{"formula": "Sn4SiTe6", "sg": "C2/m", "xc": "ML-r2SCAN+rVV10", "effective hole mass [m₀]": 0.319}
{"formula": "Al4O3(AsO4)2", "sg": "P-1", "case": "carriers: holes", "xc": "ML-HSE06 with spin-orbit coupling where it matters, averaged at 300 K, over all directions", "average hole effective mass (HSE06) [m₀]": 5.8}
{"formula": "RbZnAlF6", "sg": "Imma", "xc": "ML-r²SCAN", "effective hole mass [m₀]": 3.12}
{"formula": "AlWCl5", "sg": "C2/c", "xc": "ML-r2SCAN+U+rVV10", "effective hole mass [m₀]": 6.5}